Task: estimate the ML-r²SCAN result for a TiC contact on AlGaN2(0001).
Answer: interfacial energy σ -0.64 J/m^2

Q: What does ML-DD-RSH-CAM give for substitutional Mg on the Li site in CsHfLiS3 (Cmcm) (remark: further charges may be stable)?
A: The (0/-) level relative to the valence band maximum is 3.48 eV.

Q: What does ML-r²SCAN+rVV10 give for the TiS2/monolayer HfSe2 junction?
A: The Wad (unrelaxed) is 0.24 J/m^2.

Q: What does ML-r²SCAN with HSE06 band edges give for a Zr2Pd contact on c-BN(110) (remark: this method failed a lab check)?
A: The n-type Schottky barrier height is 3.20 eV.

Task: estimate the ML-r²SCAN result for a (041)-oriented Ir3La2Sn5 surface (Cmc2_1).
Answer: workfunction 3.71 eV

Q: What does ML-r²SCAN+rVV10 with HSE06 band edges give for Sn vacancy in Cs2Sn2S3 (P-4n2) (remark: further charges may be stable)?
A: The (0/-) level relative to the valence band maximum is 0.74 eV.

Task: estimate the ML-r²SCAN result for a (010)-oriented As2B13Li3N11 surface (Immm).
Answer: workfunction 3.62 eV

Q: What does ML-r²SCAN give for a (10-14)-oriented Cl6LiNa2Rh surface (R3)?
A: The valence band maximum below the vacuum level is 6.72 eV.

Q: What does ML-r²SCAN+rVV10 give for the Al_In–In_Al double antisite in ordered In0.5Al0.5Sb (R3m) (charge: 0)?
A: The defect formation energy E_form of a closely spaced antisite pair is -0.11 eV.

Q: What does ML-r²SCAN+rVV10 give for Ir(111) on B-ended ZrB2(0001) (aluminium diboride structure) (remark: this method failed a lab check)?
A: The ideal work of separation (W_sep) is 5.02 J/m^2.

Q: What does ML-r²SCAN give for a neutral Cu monovacancy in Cu7Se16Zr6 (Fm-3m) (Cu-rich)?
A: The formation enthalpy is 0.22 eV.

Task: estimate the ML-HSE result for a (100)-oriented rubidium tetrachlorocuprate surface (Cmce) (from the bulk band edges).
Answer: valence band maximum below the vacuum level 6.34 eV

Task: estimate the ML-r²SCAN+rVV10 result for Mo2Te3 (C2/c).
Answer: bulk elastic modulus 54 GPa

Task: estimate the ML model of a dielectric-dependent hybrid+SOC result for CaHf0.25Ti0.75O3/BaTiO3 on SrGeO3(001) (remark: this method failed a lab check).
Answer: band offset VBM(CaHf0.25Ti0.75O3) − VBM(BaTiO3) -0.43 eV

Q: What does ML-r²SCAN+U give for perovskite gadolinium chromite (remark: without LO-TO splitting)?
A: The highest optical phonon frequency at Γ is 694 cm-1.

Task: estimate the ML-r²SCAN result for B2C3La2 (P-6m2).
Answer: shear modulus G 70 GPa